Estimates from a network trained on simulations for known or invented materials

Crystal; Symmetry; Functional; Predicted band-gap energy [eV]
Zn3NiTc2O9; P-3m1; ML-DFT-HSE06; 0.40
C9H8OS; P212121; ML-DFT-HSE06; 3.88
SrTcH9; P63/mmc; ML-DFT-HSE06; 4.44
BaYV3F10; C2/c; ML-DFT-HSE06; 3.15